Machine-learning estimates, not calculations

compound; symmetry; system; theory; binding energy of the complex (n-type limit, EF = Ec, positive = bound) [eV]
θ-aluminium oxide; C2/m, no. 12; complex formed by N at the O position and W at the Al position; ML-HSE06; -0.23